Estimated by a model fitted to DFT

wurtzite AlN, Ga in place of one N atom next to the N vacancy | estimated HSE06 (remark: shallow levels aren't counted) | +1/0 level relative to the VBM 3.12 eV